Estimates, from a fitted model

# ML-estimated elastic constant C33 [gigapascals]; ML-estimated shear modulus [gigapascals]; ML-estimated volume per atom [Å³]; ML-estimated energy of formation [eV/at.]; ML-estimated total thermal conductivity [W/(m K)]
Fe2Co3CF11 is 131, 30.1, 12.05, -2.26, 1.97
Mg0.056Zr0.056Al0.222In0.666N is 246, 66, 13.93, -0.57, 11.0
Ti0.75Ga1.25 is 204, 73, 15.71, -0.49, 23.4
W-Bi compound WBi2 is 122, 29.2, 24.5, 0.29, 3.97
Ge0.96C0.04 is 127, 52, 21.6, 0.03, 11.0
Mn0.196Cd0.784Mg0.01Ca0.01CO3 is 124, 33.9, 11.46, -1.62, 2.59
nickel sesquioxide (Ni2O3) (R-3c) is 324, 76, 9.14, -1.02, 10.3
K3LiCr2O8 is 56, 14.1, 15.73, -2.08, 1.76